Estimated by a model fitted to DFT

Fm-3m NiSi2(111) on Cmc21 MoP2(111) by ML-r2SCAN+rVV10 → work of separation 1.9 J/m^2
InSe(0001) (P-6m2) with a MoSe2(0001) overlayer by ML-r2SCAN+rVV10 → work of separation 0.2 J/m^2
Gd2BiO2(001) with a Pt2Si(100) overlayer by ML-r2SCAN+rVV10 → work of separation 3 J/m^2
Pd3Te2(010) with a ZrS(001) overlayer by ML-r2SCAN+rVV10 → work of separation 1 J/m^2
C2/m Ni3Sn4(100) on Pnma CoB(210) by ML-r2SCAN+rVV10 → work of separation 3.1 J/m^2
Ba2ZrS4(001) with a Si(100) overlayer by ML-r2SCAN+rVV10 → work of separation 0.8 J/m^2
Ni2In3(10-10) with a HoTl(110) overlayer by ML-r2SCAN+rVV10 → work of separation 2.3 J/m^2
Ca(100) with a Cu(111) overlayer by ML-r2SCAN+rVV10 → work of separation 2.1 J/m^2